Estimated by a model fitted to DFT

At the ML-estimated r2SCAN+rVV10 level, orthorhombic RuB2(110) deposited on orthorhombic ScGe(111) shows a work of separation W_sep of 2.61 J/m².
According to ML-estimated r2SCAN+rVV10, tetragonal Ta4N5(001) deposited on cubic BaS(100) (remark: this method failed a lab check: work of separation) has a work of separation W_sep of 1.02 J/m².
According to ML-estimated r2SCAN+rVV10, Al(001) on top of Ta2Si(101) (remark: this method has passed no lab check, and failed one on pairs that react) has a work of separation W_sep of 3.16 J/m².
At the ML-estimated r2SCAN+rVV10 level, P-3m1 SiTe2(01-11) on P3121 Te(10-10) (remark: this method failed a lab check: work of separation) shows a work of separation W_sep of 0.22 J/m².
At the ML-estimated r2SCAN+rVV10 level, trigonal Ti2O(0001) deposited on cubic Rb2S(111) (remark: this method failed a lab check: work of separation) shows a work of separation W_sep of 0.39 J/m².
According to ML-estimated r2SCAN+rVV10, P63/mmc Zr(10-10) on Cmcm Al2TiO5(010) (remark: this method failed a lab check: work of separation) has a work of separation W_sep of 2.31 J/m².
According to ML-estimated r2SCAN+rVV10, rock-salt ThP(100) deposited on trirutile ZnSb2O6(100) (remark: this method failed a lab check: work of separation) has a work of separation W_sep of 3.1 J/m².
According to ML-estimated r2SCAN+rVV10, hexagonal Ti5Si3(0001) deposited on CsCl-type SmRh(111) has a work of separation W_sep of 3.73 J/m².